{"formula": "orthorhombic MgBe2S3", "sg": "Cmc2_1, orthorhombic", "case": "substitutional F on the S site", "xc": "an ML model of the study of a defect (r2SCAN+rVV10, against HSE06's band edges)", "remark": "further charges may be stable", "mid-gap defect formation energy in the most favourable chemical-potential limit [eV]": 1.1}
{"formula": "amorphous La86In14 oxide", "xc": "ML-DFT (r2SCAN)", "remark": "a learned potential made the glass", "static relative permittivity": 25}
{"formula": "trigonal ScAg2GeAsS6", "sg": "P3_1, trigonal", "xc": "ML-r2SCAN and r2SCAN+rVV10", "static k value": 13}
{"formula": "CdCN2(01-12) on a K3OI(100) substrate", "xc": "ML-r2SCAN+rVV10", "remark": "this method failed a lab check", "separation work [J m⁻²]": 0.9}
{"formula": "Hf4ZnGa", "sg": "Fmmm", "case": "(010) surface", "xc": "an ML model of the study of adsorption in HSE06+D4 (starting from r2SCAN's structures)", "H adsorption energy (HSE06+D4) [eV]": -1.2}
{"formula": "ZrSn3", "sg": "Pm-3m", "case": "(100) surface", "xc": "ML-DFT (r2SCAN)", "E_surf [J m⁻²]": 0.4}
{"formula": "K2SO4(010) on top of Rb2PaF7(20-1)", "xc": "ML-r2SCAN+rVV10 with HSE06 band edges", "ΔEv (K2SO4 relative to Rb2PaF7) [eV]": 2.1}
{"formula": "TmWO4Cl", "sg": "P-1", "xc": "ML-DFT (r2SCAN)", "clamped-ion permittivity ε∞ computed with the r2SCAN functional": 3.4}
{"formula": "monoclinic AgCdInS3", "sg": "Cm, monoclinic", "case": "In vacancy defect", "xc": "ML-hybrid DFT (HSE06)", "remark": "further charges may be stable", "(0/-1) thermodynamic transition level above the valence band edge [eV]": 0.5}
{"formula": "tetragonal PmY3Ta4NO18", "sg": "P-4m2, tetragonal", "xc": "ML-DFT (r2SCAN)", "remark": "4f levels left out", "estimated VBM–CBM gap [eV]": 0.4}
{"formula": "monoclinic Ba7CoCr8As16O44", "sg": "Pm, monoclinic", "xc": "ML-r2SCAN+U", "ΔHf [eV/atom]": -2.0}
{"formula": "rhombohedral HgCaO3 (3-2-12) surface", "sg": "R-3, rhombohedral", "xc": "ML-DFT (r2SCAN)", "E_surf [J m⁻²]": 0.6}
{"formula": "β-Al1.25In0.5Ga0.25O3/β-AlxIn1−xGaO3 (x = 0.5) heterostructure, coherently strained to (−201)-oriented β-Ga2O3", "xc": "an ML model of a dielectric-dependent hybrid+SOC", "remark": "this method failed a lab check", "ΔEv (β-Al1.25In0.5Ga0.25O3 relative to β-Al0.5In0.5GaO3) [eV]": -0.3}
{"formula": "AgTiRuO6", "sg": "Cmmm", "xc": "ML-DFT (r2SCAN)", "estimated VBM–CBM gap [eV]": 0.0}
{"formula": "rhombohedral Hf2Th3Np15O40", "sg": "R-3m, rhombohedral", "xc": "ML-DFT (r2SCAN)", "clamped-ion permittivity ε∞ computed with the r2SCAN functional": 5.8}
{"formula": "2L-InS", "xc": "ML-r2SCAN+rVV10", "remark": "this method failed a lab check", "interfacial work of separation [J m⁻²]": 0.24}